Rough figures, taken from calculations and perturbed at random

approximate HSE06 run on monoclinic ZrO₂, Cl substitutional on O adjacent to a vacancy on the Zr sublattice (remark: Cl_O–v_Zr can rearrange into a lower defect; v_Zr can rearrange into a lower defect) finished: pairing energy (energy cost of separating the pair) for Cl_O[1+] + V_Zr[4-] -> (Cl_O–V_Zr)[3-] = 2.9 eV
approximate HSE06 run on monoclinic HfO2 (P21/c), Sr on Hf's site next to Ta on Hf's site finished: E(0/1-) - E_VBM = 0.85 eV
approximate HSE06 run on 4H-SiC (#186), C on the Si site adjacent to a vacancy on the Si sublattice (remark: C_Si–v_Si can rearrange into a lower defect; v_Si can rearrange into a lower defect) finished: pairing energy (energy cost of separating the pair) for C_Si[0] + V_Si[2-] -> (C_Si–V_Si)[2-] = 0.55 eV
approximate HSE06 run on ordered Hf₀.₅Zr₀.₅O₂ (#7), Sc substitutional on Hf adjacent to an Y substitutional on Hf, chemically ordered alloy (remark: the host may rearrange around Sc_Hf–Y_Hf(+1)) finished: E(1+/0) - E_VBM = 0.57 eV
approximate r2SCAN run on La2O3 (P-3m1), Fe migration by the interstitial mechanism, hexagonal, charge +3, unpaired electrons: 5 (remark: The lowest form's or the saddle's largest moves, in the smaller cell and then in HSE06, add up to over 0.8 Å, so HSE06's value is less sure) finished: migration energy in the (0 0 1) plane = 1.2 eV
approximate HSE06 run on cubic In₂O₃, Al substitutional on In adjacent to a N substitutional on O finished: pairing energy (energy cost of separating the pair) for Al_In[0] + N_O[1-] -> (Al_In–N_O)[1-] = -0.04 eV
approximate HSE06 run on BN (#216), migration of the Mg_B–V_B pair, zinc-blende, q = -4 (remark: The guest and the vacancy have formal charges of one sign, so they may repel, and be kept together only by the definition) finished: migration energy (Em) for three-dimensional transport = 3.43 eV
approximate r2SCAN run on Y₂O₃ (#206), migration of the C_O–V_O pair, bixbyite, q = -2 (remark: At the highest saddle the closed shell isn't the lowest electronic state) finished: migration energy (Em) for three-dimensional transport = 2.67 eV
approximate HSE06 run on GaAs, N substitutional on As adjacent to a vacancy on the As sublattice (remark: N_As–v_As can rearrange into a lower defect; v_As can rearrange into a lower defect) finished: pairing energy (energy cost of separating the pair) for N_As[0] + V_As[1+] -> (N_As–V_As)[1+] = -0.36 eV
approximate HSE06 run on β-Si₃N₄ (#176), O substitutional on N adjacent to the H interstitial (remark: the host may rearrange around O_N–H_i(-4); some electrons of O_N–H_i(-4) may be the host's own; O_N–H_i(-4) may not be converged; the host may rearrange around O_N(-3); some electrons of O_N(-3) may be the host's own) finished: pairing energy (energy cost of separating the pair) for O_N[3-] + Hᵢ[1-] -> (O_N–Hᵢ)[4-] = -0.11 eV